Estimates for ideal, clean interfaces

According to surrogate r2SCAN+rVV10, the SrPd2(110) (Fd-3m)/RuSb2(110) (Pnnm) interface (remark: this method failed a lab check: work of separation) has a work of separation of 2.2 J m⁻².
At the surrogate r2SCAN+rVV10 level, the Ta4N5(001) (I4/m)/KI(110) (Fm-3m) interface (remark: this method failed a lab check: work of separation) shows a work of separation of 0.5 J m⁻².
According to surrogate r2SCAN+rVV10, the ZrNi3(0001) (P63/mmc)/BN(0001) (P63/mmc) interface (remark: this method failed a lab check: work of separation) has a work of separation of 0.6 J m⁻².
At the surrogate r2SCAN+rVV10 level, the CoAl(100) (Pm-3m)/Ti2O(01-11) (P-3m1) interface shows a work of separation of 4.9 J m⁻².
According to surrogate r2SCAN+rVV10, the Lu(10-11) (P63/mmc)/MgTa2O6(100) (P42/mnm) interface (remark: this method failed a lab check: work of separation) has a work of separation of 2.4 J m⁻².
At the surrogate r2SCAN+rVV10 level, WSi-terminated W5Si3(110) (W5Si3 structure) covered by Ca(111) (remark: this method has passed no lab check, and failed one on pairs that react) shows a work of separation of 2.5 J m⁻².
At the surrogate r2SCAN+rVV10 level, the Y4C5(010) (Pbam)/AlInN2(010) (Pmc21) [wurtzite (10-10)] interface (remark: this method failed a lab check: work of separation) shows a work of separation of 2.3 J m⁻².
At the surrogate r2SCAN+rVV10 level, the LaSn3(110) (Pm-3m)/Mo3Ge(110) (Pm-3n) interface shows a work of separation of 3.7 J m⁻².